Be2F8K2Pb in P2221; ML-DFT-r2SCAN; shear modulus of elasticity 18.3 GPa
CsLiLu8Na4O18Y2 in C2/m; ML-DFT-r2SCAN; shear modulus of elasticity 43.4 GPa
Sc8CO4Zr3 in R-3m; ML-DFT-r2SCAN; shear modulus of elasticity 71 GPa
Ga2Ru3SnZn6Zr3 in Cmmm; ML-DFT-r2SCAN; shear modulus of elasticity 64 GPa
Mn2Ni9Si in P4/mmm; ML-DFT-r2SCAN; shear modulus of elasticity 102 GPa
Fe4O8TcYb in C2/m; ML-r2SCAN+U; shear modulus of elasticity 58 GPa
BiNaNiO6W in Pc; ML-DFT-r2SCAN; shear modulus of elasticity 60 GPa
Ba3In2O4Y in P4/nmm; ML-DFT-r2SCAN; shear modulus of elasticity 27.6 GPa
BaMgO5Tl2 in Pnma; ML-DFT-r2SCAN; shear modulus of elasticity 41.0 GPa
Cd3Cs4F12Mn in P21/c; ML-r2SCAN+U+rVV10; shear modulus of elasticity 22.1 GPa
Sb2OTe2 in R-3m; ML-DFT-r2SCAN; shear modulus of elasticity 16.2 GPa
B5C6La10S4 in Imma; ML-r2SCAN+rVV10; shear modulus of elasticity 54 GPa